Learned estimates of DFT results (not simulated directly).

Crystal & Theory & Remark & Static relative permittivity εr \\
\hline
amorphous silicon-nitrogen-oxygen (68 at.% Si, 26 at.% N and 6 at.% O, 2.220 g/cc) & ML-DFT-r2SCAN & a learned potential made the glass & 12.2 \\
amorphous Pb-doped SnO2 (17 cation % Pb) & ML-DFT-r2SCAN & a learned potential made the glass & 15.8 \\